Predictions of a model fitted to DFT

We ran an ML model of a dielectric-dependent hybrid with spin–orbit coupling on the β-Al$_{1.25}$Ga$_{0.75}$O$_3$/β-Al$_{1.5}$In$_{0.5}$O$_3$ interface, (010) orientation, at the in-plane lattice constant of β-Al$_{0.75}$Ga$_{1.25}$O$_3$ (remark: this method failed a lab check) and found that its ΔE$_v$ (β-Al$_{1.25}$Ga$_{0.75}$O$_3$ relative to β-Al$_{1.5}$In$_{0.5}$O$_3$) is 0.16 eV.